Ru2VY(110) slab (Fm-3m) by ML-r²SCAN -> work function φ 3.61 eV
CuY2O4(103) slab (I4/mmm) by ML-r²SCAN -> specific surface energy 1.18 J/m2